Neither calculated nor measured, every value below is a machine-learned model's estimate of what the named method would find. Some random noise has been added.

For a system consisting of Al-ended γ-LiAlO2-type LiAlO2(101) covered first with S at an areal density of 4.8 nm^-2 and then with Fe(110) (remark: not checked against measurements), the surrogate r2SCAN interfacial work of separation is 0.46 J/m².
In this work, the film-substrate work of separation (including relaxation, with the impurity remaining on the surface where it is more stable) for the CuZn(110)/Ni2Si(210) (Co2Si structure) interface with 7.3 Si atoms per square nanometre (remark: not checked against measurements) at the surrogate r2SCAN level is 2.0 J/m2.
Note on the Au(111)/delafossite-type PdCoO2(01-12) interface with 0.83 ML of F (remark: not checked against measurements): relaxed work of adhesion with surrogate r2SCAN is about 1.41 J/m².
Method: surrogate r2SCAN; property: relaxed separation energy per unit area; structure: ζ-Fe2N-type Mo2C(111) covered first with 2.0 atoms of H per square nanometre and then with Mg(0001) (remark: not checked against measurements); value: about 2.6 J/m2.
What does surrogate r2SCAN give for the relaxed separation work (lower of the values for leaving the impurity on the film or on the substrate) of the Au(111)/O-ended PtCoO2(0001) (delafossite structure) interface after the addition of 12.5 atoms of Zr per square nanometre (remark: not checked against measurements)? about 4.0 J/m².
For the interface between Pt(001) and rutile-type RuO2(110) containing Zr at a dose of 8.2e14 cm^-2 (remark: this method has passed no lab check, and failed one on pairs that react), the relaxed film-substrate work of separation expected from surrogate r2SCAN+rVV10 is 3.2 J/m².
We report the surrogate r2SCAN+rVV10 relaxed adhesion energy (work per area to split the interface, minimized over which surface keeps the impurity) for the Cu3Au(111)-on-C49-type TiSi2(111) interface carrying 3.6 atoms/nm² of Mg (remark: this method has passed no lab check, and failed one on pairs that react) as 2.1 J/m2.
The predicted relaxed work of separation for In(101) on tetragonal zirconia-type HfO2(101) with 9.8 O atoms per square nanometre trapped beneath the film (remark: this method failed a lab check: a work of adhesion's change between two substrates), using surrogate r2SCAN+rVV10, is about 1.3 J/m2.
Estimated relaxed work of separation (cost per unit area of detaching the film, with the impurity on the more favourable face) for Bi(0001) on Mo-ended MoB2(0001) (rhombohedral MoB2 structure) with 12.0 atoms/nm² of B between them (remark: this method has passed no lab check, and failed one on pairs that react) (surrogate r2SCAN+rVV10): 1.36 J/m².
Q: What is the surrogate r2SCAN+rVV10 interfacial work of separation for Au(111) on Pd-ended PdCoO2(0001) (delafossite structure) with S at a coverage of 0.14 ML where the two meet (remark: this method has passed no lab check, and failed one on pairs that react)? A: about 1.9 J/m².
The relaxed separation energy per unit area that surrogate r2SCAN assigns to N-ended ε-Fe2N-type Ta2N(11-21) covered first with 9.8 atoms/nm² of F and then with Ca(111) (remark: not checked against measurements) is 1.66 J/m².
As for Al2O3(0001) (corundum structure) coated with Al(001), with 8.2 N atoms per square nanometre at the boundary (remark: this method failed a lab check: a work of adhesion's change between two substrates), the interfacial work of separation with surrogate r2SCAN+rVV10 comes out at 1.54 J/m².
